ML-DFT (r2SCAN) predicts that selenium dissolved at low concentration in body-centered cubic molybdenum has a heat of solution with respect to the pure elemental solute of 1.50 eV. ML-DFT (r2SCAN) gives a dilute Ag solute in Zr (space group P63/mmc) a heat of solution with respect to the pure elemental solute of 0.29 eV. ML-r²SCAN+rVV10 predicts that aluminum dissolved at low concentration in germanium (Ge) (space group P6_3/mmc, No. 194) has a heat of solution with respect to the pure elemental solute of 0.28 eV.